crystal & space group & theory & predicted energy band gap [eV] \\
\hline
Rb2Ga3AgBr6Cl5 & P21/c & ML-r2SCAN+rVV10 & 0.6 \\
CsHgBr3 & C2/c & ML-r2SCAN+U+rVV10 & 1.7 \\